ordered Mg1.5Zn0.5In [P4/mmm, no. 123] | ML-r2SCAN | ωp 8.89 eV
V2C on InAlAs2 (110) | ML-r2SCAN | interface energy E_int 1.58 J/m²